compound; method; remark; Schottky barrier to the conduction band [eV]
monolayer h-BN on TiTe2; ML-r2SCAN+rVV10 with HSE06 band edges; this method failed a lab check; 3.83
Os(10-10)/monolayer ZrNCl; ML-r2SCAN+rVV10 with HSE06 band edges; this method failed a lab check; 0.21
Tl(10-10)/monolayer MoSSe (Se side down); ML-r2SCAN+rVV10 with HSE06 band edges; this method failed a lab check; 0.49
Al(100)/monolayer HfS2; ML-r2SCAN+rVV10 with HSE06 band edges; this method failed a lab check; 0.31
Cu(111)/monolayer TiS3; ML-r2SCAN+rVV10 with HSE06 band edges; this method failed a lab check; 0.19
Pt(111)/monolayer MoSi2N4; ML-r2SCAN+rVV10 with HSE06 band edges; this method failed a lab check; 1.39
VSe2/monolayer α-In2Se3 (octahedral In down); ML-r2SCAN+rVV10 with HSE06 band edges; this method failed a lab check; -0.03
monolayer BiOI on VTe2; ML-r2SCAN+rVV10 with HSE06 band edges; this method failed a lab check; 0.05